Neural-network predictions

We ran ML-r²SCAN on a (211)-oriented cubic Ca2Ti3O8 surface (P4_332) (from the bulk band edges) and found that its valence band maximum below the vacuum level is 7.1 eV. We ran ML-r²SCAN on the (10-14) surface of K3La3US8 (R-3m) (from the bulk band edges) and found that its valence band maximum below the vacuum level is 4.0 eV. When a (110)-oriented triclinic Ca4Gd3PO11 surface (P-1) (from the bulk band edges) is calculated with ML-r²SCAN, the valence band maximum below the vacuum level is 4.4 eV. When a (0001)-oriented rhombohedral GaYO3 surface (R-3c) (from the bulk band edges) is calculated with ML-HSE, the valence band maximum below the vacuum level is 7.0 eV. When a (110)-oriented cubic Al8SiSb6Te surface (F-43m) (from the bulk band edges) is calculated with ML-HSE, the valence band maximum below the vacuum level is 5.2 eV. When the (10-1) surface of Ba2ZnAs2O8(OH) (P21/m) (from the bulk band edges) is calculated with ML-r²SCAN+U, the valence band maximum below the vacuum level is 6.6 eV. We ran ML-r²SCAN+U on a (021)-oriented monoclinic Ba3Se4O10Cl2 surface (C2/m) (from the bulk band edges) and found that its valence band maximum below the vacuum level is 6.5 eV. We ran ML-r²SCAN on a (10-11)-oriented trigonal C3H3AgN2 surface (P-3) (from the bulk band edges) and found that its valence band maximum below the vacuum level is 5.8 eV. When a (010)-oriented monoclinic LaN7 surface (P2_1/c) (from the bulk band edges) is calculated with ML-r²SCAN, the valence band maximum below the vacuum level is 6.8 eV. When a (01-12)-oriented rhombohedral LiDyO2 surface (R-3m) (from the bulk band edges) is calculated with ML-HSE (remark: 4f levels left out), the valence band maximum below the vacuum level is 6.0 eV. When a (101)-oriented chalcopyrite BeGeN2 surface (from the bulk band edges) is calculated with ML-r²SCAN, the valence band maximum below the vacuum level is 6.9 eV. We ran ML-r²SCAN on a (010)-oriented triclinic CaAg2(CrO4)2 surface (P-1) (from the bulk band edges) and found that its valence band maximum below the vacuum level is 6.8 eV. When a (010)-oriented orthorhombic Mg2InVN4 surface (Pmn2_1) (from the bulk band edges) is calculated with ML-r²SCAN, the valence band maximum below the vacuum level is 5.1 eV. We ran ML-HSE on the (10-12) surface of MgZnMnF6 (P-31c) (from the bulk band edges) and found that its valence band maximum below the vacuum level is 8.1 eV. When a (100)-oriented orthorhombic CaSiO3 surface (P2_12_12_1) (from the bulk band edges) is calculated with ML-HSE, the valence band maximum below the vacuum level is 7.5 eV. When a (010)-oriented orthorhombic Ba2SnO4 surface (Ama2) (from the bulk band edges) is calculated with ML-r²SCAN+rVV10, the valence band maximum below the vacuum level is 4.2 eV. We ran ML-HSE on a (100)-oriented monoclinic Ba6P3N surface (P2_1) (from the bulk band edges) and found that its valence band maximum below the vacuum level is 2.5 eV. We ran ML-HSE on a (-131)-oriented triclinic ZnAl3SnP5 surface (P1) (from the bulk band edges) and found that its valence band maximum below the vacuum level is 5.9 eV. When a (120)-oriented tetragonal Cu2FeGeS4 surface (I-4) (from the bulk band edges) is calculated with ML-r²SCAN+rVV10, the valence band maximum below the vacuum level is 5.5 eV. When a (201)-oriented orthorhombic AlSi4C4N surface (Cmc2_1) (from the bulk band edges) is calculated with ML-HSE, the valence band maximum below the vacuum level is 6.2 eV. We ran ML-HSE on the (01-11) surface of Zn2InAsSe2 (P3m1) (from the bulk band edges) and found that its valence band maximum below the vacuum level is 5.6 eV. When a (001)-oriented orthorhombic TlNb3O8 surface (Pmmn) (from the bulk band edges) is calculated with ML-r²SCAN+U, the valence band maximum below the vacuum level is 6.4 eV. We ran ML-r²SCAN on a (010)-oriented triclinic PtSc6Cl10 surface (P-1) (from the bulk band edges) and found that its valence band maximum below the vacuum level is 4.1 eV. We ran ML-r²SCAN on the (10-2) surface of Cu5V2O10 (P21/c) (from the bulk band edges) and found that its valence band maximum below the vacuum level is 6.3 eV.